Learned estimates of DFT results for materials that may not exist.

ML-r²SCAN with HSE06 band edges gives a LaPd5/ZnO(0001) Schottky junction (remark: this method failed a lab check) an electron Schottky barrier of -0.60 eV.

ML-r²SCAN with HSE06 band edges predicts that a V3Pt/Ge(001) Schottky junction (remark: this method failed a lab check) has an electron Schottky barrier of 0.58 eV.

ML-r²SCAN with HSE06 band edges gives a Nb2Se/6H-SiC(0001) Schottky junction (remark: this method failed a lab check) an electron Schottky barrier of 0.55 eV.

ML-r²SCAN with HSE06 band edges predicts that a HfGe/3C-SiC(001) Schottky junction (remark: this method failed a lab check) has an electron Schottky barrier of 0.35 eV.

ML-r²SCAN with HSE06 band edges predicts that a Zr2Si/F-terminated diamond(111) Schottky junction (remark: this method failed a lab check) has an electron Schottky barrier of 0.45 eV.

ML-r²SCAN with HSE06 band edges predicts that a PdCu3/InAlAs2(110) Schottky junction (remark: this method failed a lab check) has an electron Schottky barrier of 0.58 eV.

ML-r²SCAN with HSE06 band edges gives a CaSi2/4H-SiC(000-1) Schottky junction (remark: this method failed a lab check) an electron Schottky barrier of 2.63 eV.

ML-r²SCAN with HSE06 band edges predicts that a ScGe/In2AsP(001) Schottky junction (remark: this method failed a lab check) has an electron Schottky barrier of -0.24 eV.

ML-r²SCAN with HSE06 band edges gives a MgIr2/AlN(000-1) Schottky junction (remark: this method failed a lab check) an electron Schottky barrier of 2.33 eV.

ML-r²SCAN with HSE06 band edges predicts that a PtGa2/diamond(111) Schottky junction (remark: this method failed a lab check) has an electron Schottky barrier of 4.42 eV.

ML-r²SCAN with HSE06 band edges gives a Ni3Sn4/InAlAs2(001) Schottky junction (remark: this method failed a lab check) an electron Schottky barrier of 0.62 eV.

ML-r²SCAN with HSE06 band edges predicts that a Fe5Si3/ZnO(10-10) Schottky junction (remark: this method failed a lab check) has an electron Schottky barrier of -0.12 eV.

ML-r²SCAN with HSE06 band edges gives a VB2/β-Ga2O3(100) Schottky junction (remark: this method failed a lab check) an electron Schottky barrier of 0.17 eV.

ML-r²SCAN with HSE06 band edges gives a CuAl/AlGaSb2(001) Schottky junction (remark: this method failed a lab check) an electron Schottky barrier of 0.41 eV.

ML-r²SCAN with HSE06 band edges gives a MnB/Si(110) Schottky junction (remark: this method failed a lab check) an electron Schottky barrier of 0.46 eV.

ML-r²SCAN with HSE06 band edges predicts that TiRu on CdZnTe2(001) (remark: this method failed a lab check) has an electron Schottky barrier of 0.81 eV.